These calculated values have been blurred a little, so none is exact

Task: estimate the approximate HSE06 result for a complex of one Sc atom in place of a host Hf atom and Mg substituting for Hf at nearest-neighbour separation in monoclinic HfO2 (space group P21/c).
Answer: (0/-1) level measured from the valence band maximum 0.66 eV

Q: What does approximate HSE06 give for oxygen replacing a carbon atom in 4H-SiC?
A: The +2/+1 level below the conduction band minimum is 0.91 eV.

Q: What does approximate HSE06 give for the Hf vacancy in HfZrO4 (space group Pc) (an ordered alloy) (remark: the host may rearrange around v_Hf(-1); v_Hf can rearrange into a lower defect)?
A: The (-1/-2) level measured from the valence band maximum is 1.75 eV.

Task: estimate the approximate HSE06 result for the first-neighbour pair formed by substitutional Y on the Al site and the Zn-on-Al substitution in wurtzite AlN (space group P63mc).
Answer: 0/-1 level relative to the VBM 1.12 eV